Compound; Functional; ΔEv (film relative to the substrate) [eV]
CaPtF₆(01-12) (R-3)/Rb₂Se(111) (Fm-3m) heterostructure; ML-r2SCAN+rVV10 with HSE06 band edges; -3.69